# A fitted model's guesses

We ran ML-r2SCAN+rVV10 on bilayer CuCl(OH) (remark: this method failed a lab check) and found that its work of separation W_sep is 0.449 J m-2.